Crystal; Symmetry; Case; Functional; Remark; Charge-state +2 formation energy (E_F at the VB maximum) [eV]
Sr3P4; Fdd2; N on P's site, in the growth that favours it most; ML-r²SCAN+rVV10 with HSE06 band edges; further charges may be stable; 1.5
MgZnSe2; P3m1; interstitial Se, in the growth that favours it most; ML-r²SCAN+rVV10 with HSE06 band edges; further charges may be stable; 0.8
lithium indium ditelluride; I-42d; Li vacancy, under the most favorable growth conditions for the defect; ML-r²SCAN+rVV10 with HSE06 band edges; further charges may be stable; 1.2
Sr3BaGe2; Cmc21; Sr vacancy, under the most favorable growth conditions for the defect; ML-r²SCAN with HSE06 band edges; further charges may be stable; 2.1
double perovskite NbDySr2O6; -; Nb vacancy, under the most favorable growth conditions for the defect; ML-r²SCAN with HSE06 band edges; further charges may be stable; 3.6
CdAg2SiSSe3; Cm; Se vacancy, under the most favorable growth conditions for the defect; ML-r²SCAN+rVV10 with HSE06 band edges; further charges may be stable; 1.3
La2NaRbCs4Cl12; I4mm; La on the Na site, under the most favorable growth conditions for the defect; ML-r²SCAN+rVV10 with HSE06 band edges; further charges may be stable; -7.7
NiBeS2; P-1; Ni vacancy, under the most favorable growth conditions for the defect; ML-r²SCAN with HSE06 band edges; further charges may be stable; 1.4
Sr2CO4; P21/c; substitutional N on the O site, under the most favorable growth conditions for the defect; ML-r²SCAN with HSE06 band edges; further charges may be stable; -0.5
RuO2; P21/c; interstitial O, in the growth that favours it most; ML-r²SCAN with HSE06 band edges; further charges may be stable; 2.7
BaMg3V6O19; Pmn21; V on Mg's site, in the growth that favours it most; ML-r²SCAN with HSE06 band edges; further charges may be stable; -4.7
In3AlP4; P-43m; Al vacancy, in the growth that favours it most; ML-r²SCAN+rVV10 with HSE06 band edges; further charges may be stable; 1.6
CdAg2SiS2O2; C2; O vacancy, under the most favorable growth conditions for the defect; ML-r²SCAN+rVV10 with HSE06 band edges; further charges may be stable; 0.9
CdIn2SnAs4; I-42m; As vacancy, in the growth that favours it most; ML-r²SCAN+rVV10 with HSE06 band edges; further charges may be stable; 2.0
Al2Sn(BO3)2F2; I41/amd; S on F's site, in the growth that favours it most; ML-r²SCAN with HSE06 band edges; further charges may be stable; 1.8
SrSi4O9; P-6c2; Si vacancy, under the most favorable growth conditions for the defect; ML-r²SCAN with HSE06 band edges; further charges may be stable; 3.4
HfGdO2N; Pnma; native O interstitial, under the most favorable growth conditions for the defect; ML-r²SCAN with HSE06 band edges; further charges may be stable; 2.4
CuZnH3ClO3; P21/m; native Zn interstitial, under the most favorable growth conditions for the defect; ML-r²SCAN with HSE06 band edges; further charges may be stable; -1.5
rhodium orthovanadate; P2/c; native O interstitial, under the most favorable growth conditions for the defect; ML-r²SCAN with HSE06 band edges; further charges may be stable; 2.8
SnZn2SiP4; I-4; Sn on the Si site, under the most favorable growth conditions for the defect; ML-r²SCAN with HSE06 band edges; further charges may be stable; 1.1
zirconium(IV) oxide; R-3m; Zr vacancy, under the most favorable growth conditions for the defect; ML-r²SCAN with HSE06 band edges; further charges may be stable; 4.4
Cs2Te3; Cmc21; substitutional O on the Te site, under the most favorable growth conditions for the defect; ML-r²SCAN+rVV10 with HSE06 band edges; further charges may be stable; 1.1
Al3GaN4; Pm; native Al interstitial, under the most favorable growth conditions for the defect; ML-r²SCAN with HSE06 band edges; further charges may be stable; 3.3
InNaTe2; P31m; Te on the In site, under the most favorable growth conditions for the defect; ML-r²SCAN with HSE06 band edges; further charges may be stable; 0.9
MgSiAsP; Pm-3m; P on the As site, under the most favorable growth conditions for the defect; ML-r²SCAN+rVV10 with HSE06 band edges; further charges may be stable; 0.7
Hg4SeS3; P3121; Hg on the S site, under the most favorable growth conditions for the defect; ML-r²SCAN+rVV10 with HSE06 band edges; further charges may be stable; -1.1
calcium dihydride; Pnma; substitutional Mn on the Ca site, under the most favorable growth conditions for the defect; ML-r²SCAN with HSE06 band edges; further charges may be stable; -1.6
Zn3BeS4; I-42m; Be on Zn's site, in the growth that favours it most; ML-r²SCAN with HSE06 band edges; further charges may be stable; 1.0
HgMgTe2; I-42d; Hg on the Mg site, under the most favorable growth conditions for the defect; ML-r²SCAN with HSE06 band edges; further charges may be stable; 0.3
Sr2BiLaSe6; P21/c; Bi vacancy, in the growth that favours it most; ML-r²SCAN with HSE06 band edges; further charges may be stable; 1.1
Ge2SeS; R3m; S on Se's site, in the growth that favours it most; ML-r²SCAN with HSE06 band edges; further charges may be stable; 1.1
LaBO3; Cmcm; B on La's site, in the growth that favours it most; ML-r²SCAN with HSE06 band edges; further charges may be stable; 1.4